tetragonal yttrium strontium sulfide Y8SrS4 (space group I4/m) by ML-r²SCAN+rVV10 -> shear modulus 30.7 GPa